Machine-learning estimates, not calculations

Q: What does ML-estimated HSE06 give for Ca on Ti's site next to Ge on Ti's site in rutile TiO2 (remark: shallow levels aren't counted)?
A: The energy of the 0/-2 transition below the conduction band bottom is 2.77 eV.

Task: estimate the ML-HSE06 result for the O_Zr substitutional defect as a nearest neighbour of N occupying one O site in HfZrO4 (Pc) (an ordered alloy) (remark: shallow levels aren't counted).
Answer: distance of the +1/-1 level below the conduction band 3.29 eV

Task: estimate the surrogate HSE06 result for a complex of substitutional N on the Ge sublattice and interstitial Mn in germanium (remark: shallow levels aren't counted).
Answer: transition level below conduction band (+1/0) 0.48 eV

Q: What does estimated HSE06 give for Mg on Hf's site next to W on Hf's site in ferroelectric orthorhombic HfO2 (remark: shallow levels aren't counted)?
A: The transition level below conduction band (-1/-2) is 2.18 eV.

Task: estimate the surrogate HSE06 result for the Y_Al substitutional defect and Nb substituting for Al on neighbouring sites in α-Al2O3 (remark: shallow levels aren't counted).
Answer: transition level below conduction band (+2/+1) 4.33 eV

Task: estimate the ML-estimated HSE06 result for the 1NN complex of Zn at a site normally held by Ga with the Cd-on-Ga substitution in wurtzite GaN (remark: shallow levels aren't counted).
Answer: charge transition level (0/-1) below the conduction band minimum 2.77 eV

Task: estimate the estimated HSE06 result for a nearest-neighbor pair of interstitial N and a F_i interstitial in low quartz (SiO2) (remark: shallow levels aren't counted).
Answer: +1/0 transition level relative to the CBM (downward) 5.82 eV

Q: What does ML-HSE06 give for iron in place of one gallium atom next to rhenium substituting for indium in crystalline InGaZnO4, with Ga and Zn ordered in rows (remark: shallow levels aren't counted)?
A: The transition level below conduction band (+3/+2) is 1.31 eV.

Q: What does surrogate HSE06 give for substitutional C on the Si site next to substitutional Ca on the Si site in beta-Si3N4 (remark: shallow levels aren't counted)?
A: The 0/-1 transition level relative to the CBM (downward) is 4.3 eV.

Task: estimate the surrogate HSE06 result for La on Ti's site next to interstitial N in tetragonal SrTiO3 (remark: shallow levels aren't counted).
Answer: CBM-referenced depth of ε(0/-1) 1.45 eV

Q: What does estimated HSE06 give for a nearest-neighbor pair of a Ge atom occupying a Mo site and a C atom occupying a Mo site in molybdenite (MoS2) (P63/mmc) (remark: shallow levels aren't counted)?
A: The transition level below conduction band (0/-1) is 1.3 eV.

Q: What does ML-HSE06 give for the P-on-O substitution directly beside the Zn monovacancy in wurtzite ZnO (remark: shallow levels aren't counted)?
A: The distance of the +3/+2 level below the conduction band is 1.45 eV.

Task: estimate the surrogate HSE06 result for the nearest-neighbour pair of a single Ge vacancy and the Mn interstitial in argutite (GeO2) (remark: shallow levels aren't counted).
Answer: +3/+2 transition level relative to the CBM (downward) 3.28 eV